Estimated by a model fitted to DFT

- zinc-blende SiGe, one Be atom in place of a host Ge atom paired with one Mn atom in an interstitial position at nearest-neighbour distance, an ordered alloy: ML-estimated HSE06 (remark: shallow levels aren't counted) transition level below conduction band (0/-1) 0.24 eV
- orthorhombic Si2N2O, P-on-O substitution next to a single Mn atom replacing Si: estimated HSE06 (remark: shallow levels aren't counted) 0/-1 thermodynamic level below the CBM 3.59 eV
- quartz (SiO2) (P3221), substitutional Be on the Si sublattice paired with C replacing an O atom: ML-estimated HSE06 (remark: shallow levels aren't counted) +2/+1 transition level relative to the CBM (downward) 4.9 eV
- zinc-blende BN, beryllium atom at an interstitial site paired with a lithium interstitial: ML-estimated HSE06 (remark: shallow levels aren't counted) CBM-referenced depth of ε(+3/+1) 2.87 eV